According to an ML model of a dielectric-dependent hybrid + SOC, the β-Ga₂O₃–β-Al₀.₇₅In₀.₅Ga₀.₇₅O₃ heterointerface grown on β-Al₀.₅In₀.₅GaO₃(2̄01) (remark: this method failed a lab check) has a conduction band offset E_c(β-Al₀.₇₅In₀.₅Ga₀.₇₅O₃) − E_c(β-Ga₂O₃) of 0.38 eV.
At the ML-r²SCAN level, the (1 1 2) Ba3 N1 Sn1 surface (P4/mmm, #123) shows a specific surface energy of 0.42 J/m².
At the ML-r2SCAN with HSE06 band edges level, Y2In on α-Ga2O3(11-20) (remark: this method failed a lab check) shows a Φ_Bn of 0.29 eV.
At the ML-r2SCAN+rVV10 level, Ce4 S10 U1 (I4/m, #87) shows an isotopically pure average lattice thermal conductivity at 300 K (r2SCAN, BTE) of 3.9 W m-1 K-1.
According to ML-r2SCAN+rVV10, monolayer Sb2Te3 on Hf(10-10) has a work per unit area to rigidly separate the interface of 4.42 J/m².
According to ML-r2SCAN+rVV10, Be1 Cd1 Pb2 S2 Te4 Zn2 (P1̄, #2) has a predicted E_gap of 1.27 eV.
According to ML-r2SCAN+rVV10, a cubic ZnTe(110)/orthorhombic Ta₃N₅(001) stack (remark: this method failed a lab check) has a work of separation of 0.60 J/m².
At the ML-r²SCAN level, an amorphous SiO₂/HfO₂ gate stack with 50% Sn–50% In oxide dipole layer (remark: a learned potential made the glass; this method failed a lab check; the HfO2 is largely crystalline) shows a shift in threshold voltage of -0.082 V.
According to ML-r²SCAN, Rh8 Sc6 Sn3 (P3m1, #156) has a modulus of elasticity in shear of 59 GPa.
According to ML-r²SCAN, Fe1 Sn1 Zr1 (P6̄2m, #189) has an electron-phonon resistivity at 300 K of 105 micro-ohm cm.
At the ML-r2SCAN+rVV10 with HSE06 band edges level, CuAu(101) in contact with Ga₂O₃(112̄0) (corundum structure) shows a Φ_Bn of 0.86 eV.
At the ML-r²SCAN level, Rh2 Sb1 Si1 (Pmc2₁, #26) shows a predicted E_gap of 0.00 eV.
At the ML-r2SCAN+rVV10 level, bilayer SbNi2TeSe (remark: this method failed a lab check) shows a work of separation of 0.521 J/m².
According to ML-HSE, Al2 Ga10 Te21 Tl6 (P422, #89) has a predicted E_gap of 1.34 eV.
At the ML-HSE level, the (1 0 2) Au1 Cu2 P1 Se4 surface (I4̄2m, #121) (from the bulk band edges) shows an ionisation energy of 5.67 eV.
At the ML-r2SCAN+rVV10 level, the (331) surface of LiZnP (F-43m) shows a specific surface energy of 0.86 J/m².
According to ML-r²SCAN, Sr3AgIn3Si2 (P-62m) has a modulus of elasticity in shear of 34.9 GPa.
At the ML-r²SCAN level, Hf4NbMg5 (P4/mmm) shows a predicted E_gap of 0.00 eV.
At the ML-r2SCAN with HSE06's shift level, amorphous Si69Al16B15 oxide (remark: a learned potential made the glass; this method failed a lab check) shows a predicted optical gap E_opt from Tauc extrapolation of 7.34 eV.
According to ML-r2SCAN+rVV10, amorphous Ge₁₉S₃₄Se₂₂Te₂₅ (remark: a learned potential made the glass) has a Young's modulus of 15.3 GPa.
According to ML-r²SCAN, the (1 1 2) Mo1 Ti2 V1 surface (P4̄2m, #111) has a WF of 4.35 eV.
According to ML-r2SCAN+rVV10, amorphous Ta₂O₅-HfO₂-Al₂O₃-BaO (38 mol% Ta₂O₅, 13.1 mol% BaO and 8 mol% Al₂O₃, balance HfO₂) (remark: a learned potential made the glass) has a mass density of 7.57 g/cm3.
At the ML-r2SCAN with HSE06's shift level, amorphous Al₂O₃-SiO₂-B₂O₃ (47.4 mol% Al₂O₃ and 3 mol% B₂O₃, balance SiO₂) (remark: a learned potential made the glass; this method failed a lab check) shows a predicted optical gap E_opt from Tauc extrapolation of 6.09 eV.
According to ML-HSE06 + SOC, the In₀.₈₇₅Ga₀.₁₂₅As–In₀.₉₃₇₅Ga₀.₀₆₂₅P heterointerface grown on InP(110) (remark: this method failed a lab check) has a valence band offset E_v(In₀.₈₇₅Ga₀.₁₂₅As) − E_v(In₀.₉₃₇₅Ga₀.₀₆₂₅P) of 0.58 eV.